Surrogate-model predictions

Calculations on titanium aluminide (110) (P4/mmm) on a strontium manganite (110) (Pm-3m) substrate with ML-r2SCAN+rVV10 (remark: this method failed a lab check: work of separation) yield a work per unit area to separate the interface into two free surfaces of 3 J m-2.

With ML-r2SCAN+rVV10, we obtain for P4/mmm TiAl(110) on Pnma LaScO3(001) (remark: this method failed a lab check: work of separation) a work per unit area to separate the interface into two free surfaces of 1.65 J m-2.

With ML-r2SCAN+rVV10, we obtain for silver indium oxide (01-12) (R-3m) on an YNiSb(110) (F-43m) substrate a work per unit area to separate the interface into two free surfaces of 1.49 J m-2.

Calculations on I4/m Hf5Te4(100) on Fm-3m InTe(111) with ML-r2SCAN+rVV10 yield a work per unit area to separate the interface into two free surfaces of 0.86 J m-2.

With ML-r2SCAN+rVV10, we obtain for HgIn(11-20) (R-3m) on a MgPd(110) (Pm-3m) substrate a work per unit area to separate the interface into two free surfaces of 1.8 J m-2.

With ML-r2SCAN+rVV10, we obtain for P63/mmc Co(0001) on Imm2 Cu2SnTe3(121) a work per unit area to separate the interface into two free surfaces of 1.85 J m-2.

With ML-r2SCAN+rVV10, we obtain for Fm-3m HgPo(100) on R-3m PtCoO2(11-20) a work per unit area to separate the interface into two free surfaces of 1.7 J m-2.

With ML-r2SCAN+rVV10, we obtain for SmRh(110) (Pm-3m) on a zinc gallate (110) (Fd-3m) substrate (remark: this method failed a lab check: work of separation) a work per unit area to separate the interface into two free surfaces of 2.74 J m-2.

With ML-r2SCAN+rVV10, we obtain for cesium lead bromide (110) (Pm-3m) on a KYS2(10-14) (R-3m) substrate a work per unit area to separate the interface into two free surfaces of 0.34 J m-2.

Calculations on P63/mmc Sr(0001) on P63/mmc Ti2InN(0001) with ML-r2SCAN+rVV10 yield a work per unit area to separate the interface into two free surfaces of 2.06 J m-2.

With ML-r2SCAN+rVV10, we obtain for gold(111) (Fm-3m) on a silver metasilicate (011) (P212121) substrate (remark: this method failed a lab check: work of separation) a work per unit area to separate the interface into two free surfaces of 1.44 J m-2.

Calculations on arsenic(0001) (R-3m) on a magnesium bromide (0001) (P-3m1) substrate with ML-r2SCAN+rVV10 (remark: this method failed a lab check: work of separation) yield a work per unit area to separate the interface into two free surfaces of 0.26 J m-2.

Calculations on the Pt3Sn(111)–baddeleyite-structured hafnium oxide (001) interface with ML-r2SCAN+rVV10 (remark: this method failed a lab check: a work of adhesion's change between two substrates) yield a reversible work per unit area to separate the interface into two free surfaces of 1.11 J m-2.

With ML-r2SCAN+rVV10, we obtain for tantalum nitride (10-11) (P-62m) on a titanium trialuminide (001) (I4/mmm) substrate a work per unit area to separate the interface into two free surfaces of 3.6 J m-2.

With ML-r2SCAN+rVV10, we obtain for bismuth oxyfluoride (001) (P4/nmm) on a lanthanum borate (101) (Pnma) substrate a work per unit area to separate the interface into two free surfaces of 0.56 J m-2.

With ML-r2SCAN+rVV10, we obtain for Sc5Ge3(10-10) (P63/mcm) on a Zr3Te(110) (I-4) substrate a work per unit area to separate the interface into two free surfaces of 3.22 J m-2.